Q: What does ML-r²SCAN give for YMg21Sc6Mn4Al3 (P1)?
A: The interband part of Im ε(ω) at a photon energy of 2 eV is 18.3.

Q: What does ML-r²SCAN give for RhPd3Si2 (P-62m)?
A: The interband part of Im ε(ω) at a photon energy of 2 eV is 19.5.

Q: What does ML-r²SCAN give for Sc3AuC (Pm-3m)?
A: The interband part of Im ε(ω) at a photon energy of 2 eV is 13.4.

Q: What does ML-r²SCAN give for Ga4FeCu2PdRh4 (I-4m2)?
A: The interband part of Im ε(ω) at a photon energy of 2 eV is 20.6.

Q: What does ML-r2SCAN+rVV10 give for PbAgMgSb2 (I-4m2)?
A: The interband part of Im ε(ω) at a photon energy of 2 eV is 15.3.

Q: What does ML-r²SCAN give for HfZn2Nb2 (P21/m)?
A: The interband part of Im ε(ω) at a photon energy of 2 eV is 21.9.

Q: What does ML-r²SCAN give for Hf2TcIn (P4/mmm)?
A: The interband part of Im ε(ω) at a photon energy of 2 eV is 25.0.

Task: estimate the ML-r²SCAN result for Ga2Co12Si5Ni18Ge3 (P4mm).
Answer: interband part of Im ε(ω) at a photon energy of 2 eV 20.2

Q: What does ML-r²SCAN give for NbGe3Ir3 (R-3c)?
A: The interband part of Im ε(ω) at a photon energy of 2 eV is 21.4.

Q: What does ML-r²SCAN give for PuPt2 (Fd-3m)?
A: The interband part of Im ε(ω) at a photon energy of 2 eV is 25.5.

Q: What does ML-r²SCAN give for Ti2CuY2 (P4/mbm)?
A: The interband part of Im ε(ω) at a photon energy of 2 eV is 19.4.

Task: estimate the ML-r2SCAN+rVV10 result for MgSrPd2As2 (P-3m1).
Answer: interband part of Im ε(ω) at a photon energy of 2 eV 4.58

Q: What does ML-r²SCAN give for Zr6PdZn5 (Immm)?
A: The interband part of Im ε(ω) at a photon energy of 2 eV is 22.4.

Task: estimate the ML-r²SCAN result for LiTc4Ru7N2 (Cmc2_1).
Answer: interband part of Im ε(ω) at a photon energy of 2 eV 43.0

Task: estimate the ML-r²SCAN result for Ta3TiFe12Mo21 (P-31m).
Answer: interband part of Im ε(ω) at a photon energy of 2 eV 31.2

Task: estimate the ML-r²SCAN result for Ti7MoN8 (P4/mmm).
Answer: interband part of Im ε(ω) at a photon energy of 2 eV 5.17